Surrogate-model predictions

formula, space group, system, theory, migration barrier [eV]
SiC, P63mc, "Hf migration by the vacancy mechanism, 4H, on C's site, paired with a vacancy of C, charge 0", ML-predicted DFT (r2SCAN), 5.04